Estimated by a model fitted to DFT

SiC, N_i carrying total charge +2, 3C by ML-r2SCAN → kinetic barrier to long-range diffusion 2.42 eV
ferroelectric orthorhombic HfO2, Ni interstitial beside Zr replacing a Hf atom by ML-predicted HSE06 → binding energy of the neutral pair 0.12 eV
wurtzite AlN, La-on-Al substitution next to one Si atom in place of a host Al atom by ML-predicted HSE06 → binding energy (positive if they attract) (La_Al(0) + Si_Al(-1) → La_Al–Si_Al(-1)) 0.63 eV
silicon, Pd in place of one Si atom paired with a Cr interstitial by ML-estimated HSE06 → equilibrium binding energy at mid-gap 1.07 eV
α-quartz SiO2, one Cr atom in an interstitial position adjacent to the Ge_Si substitutional defect by ML-estimated HSE06 → energy released by the reaction Ge_Si(-1) + Cr_i(0) → Ge_Si–Cr_i(-1) 1.1 eV
Al2O3, +1 state of N interstitial, corundum by ML-estimated r2SCAN → hopping barrier for long-range diffusion 2.57 eV
wurtzite GaN, first-neighbour pair formed by one Sr atom in place of a host Ga atom and In at a site normally held by Ga by ML-HSE06 (remark: shallow levels aren't counted) → transition level above valence band (+1/0) 0.27 eV
Hf0.5Zr0.5O2 in hafnia's polar orthorhombic form, with Hf and Zr in alternate (001) planes, H_i defect in the first coordination shell of substitutional Ag on the Hf site by ML-HSE06 → binding energy (positive if they attract) (Ag_Hf(0) + H_i(+1) → Ag_Hf–H_i(+1)) 0.53 eV
cubic BN, Cu_i-Mn_i complex by ML-estimated HSE06 (remark: shallow levels aren't counted) → ε(+2/+1) above the valence band maximum 3.21 eV
monoclinic ZrO2 [P21/c], substitutional Be on the Zr sublattice paired with an O vacancy by estimated HSE06 → binding energy of the +2 complex 1.55 eV